Estimates only: a machine-learned model predicted what each named method would give, and no value below is a calculation or measurement. Some random noise has been added.

Within estimated hybrid DFT (HSE06), the binding energy for neutral defects (energy released on pairing) for Br on the As site paired with Cr in an interstitial position in B3 AlAs comes to 0.5 eV.
Note on one F atom in place of a host Se atom and a single Bi atom replacing Se in adjacent positions in the ML MoSe2 lattice: binding energy (separated minus paired, all defects neutral) with estimated hybrid DFT (HSE06) is 1.14 eV.
The estimated hybrid DFT (HSE06) functional places the E_bind for neutral defects (energy cost of separating the pair) for a hydrogen–hafnium defect pair (H_O–Hf_i) in rock salt MgO at 3.37 eV.
Within the estimated hybrid DFT (HSE06) approximation, the binding energy (positive if they attract) (between neutral defects) for Fe on In's site next to Re on In's site in CuAu-I ordered InGaAs2 (P-4m2, an ordered alloy) takes the value about 0.62 eV.
Turning to Se on Sb's site next to interstitial Cl in zinc-blende GaSb (F-43m), the estimated hybrid DFT (HSE06) binding energy (positive if they attract) (between neutral defects) amounts to 1.38 eV.
For the complex binding energy for neutral defects (isolated defects minus complex) of the complex formed by a Ca dopant on a Sr site and a Mn interstitial in antiferrodistortive strontium titanate, estimated hybrid DFT (HSE06) yields about 1.00 eV.
According to estimated hybrid DFT (HSE06), the E_b (positive means attraction) for neutral defects for W at the Zr position next to N at the O position in baddeleyite (ZrO₂) equals 2.22 eV.
The estimated hybrid DFT (HSE06) value of the binding energy (isolated defects minus complex) for neutral pair from neutral constituents for Br_{O}-C_{O} in cuprite (Cu2O) is 2.39 eV.
We report the estimated hybrid DFT (HSE06) binding energy (neutral defects, positive = bound) for the Ti<sub>i</sub>-F<sub>i</sub> associate in rhombohedral AlLaO<sub>3</sub> as 4.6 eV.
For a defect pair of a S interstitial and a Co interstitial (S_{i}–Co_{i}) in GaSb, the estimated hybrid DFT (HSE06) binding energy Eb (isolated defects minus complex) for neutral defects is 1.3 eV.
The binding energy E_b (energy cost of separating the pair) for neutral defects obtained with estimated hybrid DFT (HSE06) for Ru_i-Bi_O in rhombohedral lanthanum aluminium oxide (R-3c, No. 167) is 3.41 eV.
We consider Cu on Si's site next to interstitial Li in 4H-SiC (P63mc), for which the estimated hybrid DFT (HSE06) binding energy (positive if bound) for neutral pair from neutral constituents is about 3.06 eV.
Next is the first-neighbour pair formed by Sb occupying one Mo site and the S monovacancy in ML MoS2, where estimated hybrid DFT (HSE06) puts the binding energy (drop in energy from two distant neutral defects to one neutral pair) at about 2.7 eV.
Turning to an aluminum atom occupying a germanium lattice site neighboring an oxygen interstitial in rutile GeO2, the estimated hybrid DFT (HSE06) E_bind (neutral defects, positive = bound) amounts to 0.7 eV.
The E_bind (energy released on pairing) for neutral defects for the molybdenum-cobalt pair (Mo_W–Co_i) in tungstenite (tungsten(IV) sulfide) (P63/mmc), according to estimated hybrid DFT (HSE06), is about 1.08 eV.
Property: binding energy (positive if they attract) (between neutral defects); system: the aluminum–ruthenium complex (Al(i)–Ru(i)) in 2H-tungsten diselenide; estimated hybrid DFT (HSE06) value: 1.36 eV.
Turning to a complex of H in an interstitial position and Cu in an interstitial position in HfSiO4 (I4_1/amd), the estimated hybrid DFT (HSE06) E_bind for neutral defects (positive = bound) amounts to 1.0 eV.
